Formula & Space group & Theory & Remark & Result \\
\hline
Nb₂Ta₂YLa₃C₈ & P2, monoclinic & ML-r2SCAN & - & unscreened plasma frequency 2.31 eV \\
Au₂Ga/indium arsenide (110) interface & - & ML-r2SCAN with HSE06 band edges & this method failed a lab check & Schottky barrier to the conduction band -0.28 eV \\
ordered Rb₀.₅Na₀.₅Br & R-3m, rhombohedral & ML-r2SCAN+rVV10 & - & effective mass of electrons 0.35 m₀ \\
tetragonal zinc fluoride (110) on β-BeO₂H₂(001) & - & ML-r2SCAN+rVV10 & this method failed a lab check & work of interfacial separation 1.17 J/m² \\